Q: What does ML-DFT-r2SCAN give for monoclinic La₄RhO₇ (C2/m)?
A: The bulk modulus is 133 GPa.

Task: estimate the ML-DFT-r2SCAN result for tetragonal Ba₂CdGa₇ (P4̄m2).
Answer: bulk modulus 52 GPa